Surrogate-model predictions (not calculations).

Crystal, Theory, Remark, Result
In0.5Ga0.5As0.0625Sb0.9375/AlAsSb (75% Sb) heterojunction (substrate: GaSb(001)), ML-HSE06 with spin–orbit coupling, this method failed a lab check, valence band discontinuity ΔE_v (positive if higher in In0.5Ga0.5As0.0625Sb0.9375) 0.6 eV
InGaP (12.5% In)/AlSb heterojunction (substrate: GaAs(001)), ML-HSE06 with spin–orbit coupling, this method failed a lab check, valence band discontinuity ΔE_v (positive if higher in In0.125Ga0.875P) -1.0 eV
InAs0.875P0.125/Al0.75Ga0.25P0.3125Sb0.6875 on GaSb(110), ML-HSE06 with spin–orbit coupling, this method failed a lab check, valence band discontinuity ΔE_v (positive if higher in InAs0.875P0.125) -0.2 eV
GaAsP (87.5% P)/Zn0.6875Cd0.1875Mg0.125Se heterojunction (substrate: Zn0.625Cd0.375Se(001)), ML-HSE06 with spin–orbit coupling, this method failed a lab check, valence band discontinuity ΔE_v (positive if higher in GaAs0.125P0.875) 0.8 eV
InSb/Cd0.125Mg0.875Te on CdTe(001), ML-HSE06 with spin–orbit coupling, this method failed a lab check, valence band discontinuity ΔE_v (positive if higher in InSb) 1.3 eV
ZnSTe (31.25% Te)/ZnSSe (62.5% Se) heterojunction (substrate: ZnS0.1875Se0.8125(001)), ML-HSE06 with spin–orbit coupling, this method failed a lab check, valence band discontinuity ΔE_v (positive if higher in ZnS0.6875Te0.3125) 0.6 eV
InAsSb (12.5% Sb)/AlGaSb (68.75% Al) heterojunction (substrate: GaSb(001)), ML-HSE06 with spin–orbit coupling, this method failed a lab check, valence band discontinuity ΔE_v (positive if higher in InAs0.875Sb0.125) -0.2 eV
AlSb/Al0.625Ga0.375P0.0625Sb0.9375 heterojunction (substrate: GaSb(001)), ML-HSE06 with spin–orbit coupling, this method failed a lab check, valence band discontinuity ΔE_v (positive if higher in AlSb) -0.1 eV
In0.8125Al0.1875As0.625Sb0.375/InAsSb (50% Sb) heterojunction (substrate: InP(001)), ML-HSE06 with spin–orbit coupling, this method failed a lab check, valence band discontinuity ΔE_v (positive if higher in In0.8125Al0.1875As0.625Sb0.375) -0.2 eV
Al0.4375Ga0.5625Sb/GaAs on GaSb(001), ML-HSE06 with spin–orbit coupling, this method failed a lab check, valence band discontinuity ΔE_v (positive if higher in Al0.4375Ga0.5625Sb) 0.0 eV
In0.625Ga0.375As0.625Sb0.375/In0.1875Al0.25Ga0.5625Sb heterojunction (substrate: GaAs(001)), ML-HSE06 with spin–orbit coupling, this method failed a lab check, valence band discontinuity ΔE_v (positive if higher in In0.625Ga0.375As0.625Sb0.375) -0.3 eV
MgS0.5Se0.5/Al0.1875Ga0.8125P0.875Sb0.125 on AlP(001), ML-HSE06 with spin–orbit coupling, this method failed a lab check, valence band discontinuity ΔE_v (positive if higher in MgS0.5Se0.5) -1.8 eV
ZnMgTe (81.25% Zn)/In0.6875Ga0.3125As0.8125Sb0.1875 heterojunction (substrate: GaSb(110)), ML-HSE06 with spin–orbit coupling, this method failed a lab check, valence band discontinuity ΔE_v (positive if higher in Zn0.8125Mg0.1875Te) -0.4 eV
In0.375Al0.625Sb/AlSb on GaSb(001), ML-HSE06 with spin–orbit coupling, this method failed a lab check, valence band discontinuity ΔE_v (positive if higher in In0.375Al0.625Sb) 0.3 eV
InGaAs (62.5% In)/AlSb heterojunction (substrate: InP(001)), ML-HSE06 with spin–orbit coupling, this method failed a lab check, valence band discontinuity ΔE_v (positive if higher in In0.625Ga0.375As) -0.4 eV
AlGaSb (81.25% Al)/In0.5Al0.25Ga0.25P heterojunction (substrate: InAs(001)), ML-HSE06 with spin–orbit coupling, this method failed a lab check, valence band discontinuity ΔE_v (positive if higher in Al0.8125Ga0.1875Sb) 0.5 eV
Si0.25Ge0.75/Al0.5625In0.4375As0.8125Sb0.1875 on ZnS0.1875Se0.8125(001), ML-HSE06 with spin–orbit coupling, this method failed a lab check, valence band discontinuity ΔE_v (positive if higher in Si0.25Ge0.75) 0.2 eV
GaAsSb (43.75% Sb)/In0.25Al0.125Ga0.625P heterojunction (substrate: GaP0.875Sb0.125(001)), ML-HSE06 with spin–orbit coupling, this method failed a lab check, valence band discontinuity ΔE_v (positive if higher in GaAs0.5625Sb0.4375) 1.3 eV
CdSe/ZnMgTe (37.5% Zn) heterojunction (substrate: InP(001)), ML-HSE06 with spin–orbit coupling, this method failed a lab check, valence band discontinuity ΔE_v (positive if higher in CdSe) -0.6 eV
InP/In0.25Al0.75As0.75P0.25 heterojunction (substrate: GaAs0.125P0.875(110)), ML-HSE06 with spin–orbit coupling, this method failed a lab check, valence band discontinuity ΔE_v (positive if higher in InP) 0.2 eV
In0.5625Al0.3125Ga0.125Sb/InP on GaAs0.125Sb0.875(001), ML-HSE06 with spin–orbit coupling, this method failed a lab check, valence band discontinuity ΔE_v (positive if higher in In0.5625Al0.3125Ga0.125Sb) 1.0 eV
Si0.59375Ge0.40625/Si0.9375Sn0.0625 on Si0.75Ge0.25(001), ML-HSE06 with spin–orbit coupling, this method failed a lab check, valence band discontinuity ΔE_v (positive if higher in Si0.59375Ge0.40625) 0.2 eV
AlGaSb (18.75% Al)/In0.8125Al0.1875P0.625Sb0.375 heterojunction (substrate: Al0.9375Ga0.0625Sb(001)), ML-HSE06 with spin–orbit coupling, this method failed a lab check, valence band discontinuity ΔE_v (positive if higher in Al0.1875Ga0.8125Sb) 0.4 eV
InGaP (50% In)/InGaP (56.25% In) heterojunction (substrate: Al0.6875Ga0.3125As(110)), ML-HSE06 with spin–orbit coupling, this method failed a lab check, valence band discontinuity ΔE_v (positive if higher in In0.5Ga0.5P) 0.0 eV
Al0.4375Ga0.5625Sb/InSb on AlAs0.125Sb0.875(001), ML-HSE06 with spin–orbit coupling, this method failed a lab check, valence band discontinuity ΔE_v (positive if higher in Al0.4375Ga0.5625Sb) -0.5 eV
GaSb/InGaSb (62.5% In) heterojunction (substrate: GaSb(001)), ML-HSE06 with spin–orbit coupling, this method failed a lab check, valence band discontinuity ΔE_v (positive if higher in GaSb) -0.2 eV
InGaAs (68.75% In)/GaAs heterojunction (substrate: GaAs(001)), ML-HSE06 with spin–orbit coupling, this method failed a lab check, valence band discontinuity ΔE_v (positive if higher in In0.6875Ga0.3125As) 0.3 eV
AlGaN (37.5% Al)/In0.0625Al0.25Ga0.6875N heterojunction (substrate: GaN(0001)), ML-HSE06 with spin–orbit coupling, this method failed a lab check, valence band discontinuity ΔE_v (positive if higher in Al0.375Ga0.625N) -0.2 eV
AlAs/In0.6875Ga0.3125As0.4375P0.5625 heterojunction (substrate: In0.9625Ga0.0375P(001)), ML-HSE06 with spin–orbit coupling, this method failed a lab check, valence band discontinuity ΔE_v (positive if higher in AlAs) -0.2 eV
Si0.4375Ge0.5Sn0.0625/AlP heterojunction (substrate: Si(001)), ML-HSE06 with spin–orbit coupling, this method failed a lab check, valence band discontinuity ΔE_v (positive if higher in Si0.4375Ge0.5Sn0.0625) 1.5 eV
In0.375Al0.625As0.375Sb0.625/Hg0.3125Zn0.6875S0.0625Te0.9375 heterojunction (substrate: AlSb(001)), ML-HSE06 with spin–orbit coupling, this method failed a lab check, valence band discontinuity ΔE_v (positive if higher in In0.375Al0.625As0.375Sb0.625) 0.1 eV
CdSeTe (81.25% Te)/InSb heterojunction (substrate: CdSe0.0625Te0.9375(110)), ML-HSE06 with spin–orbit coupling, this method failed a lab check, valence band discontinuity ΔE_v (positive if higher in CdSe0.1875Te0.8125) -0.8 eV